Estimates, from a fitted model

Columns: ML-estimated Debye temperature θ_D [K]; ML-estimated volume per atom [Å³]; ML-estimated formation energy [eV/atom]; ML-estimated melting point [K]
NiFeS (P2_13, #198) is 360, 12.88, -0.39, 1239
ZrAlGa is 470, 17.71, -0.61, 1751
Al67Cu22.2W10.8 is 450, 15.11, -0.21, 1346
Nd3Al3CuSi2 is 350, 20.8, -0.69, 1608
CeFePt is 200, 19.00, -0.68, 1542
LuSi11Pd4W15 is 360, 14.74, -0.30, 2159
Eu2Ti2Sb2OF2 is 240, 19.40, -2.4, 1622
Pd2CoAl is 330, 13.63, -0.50, 1544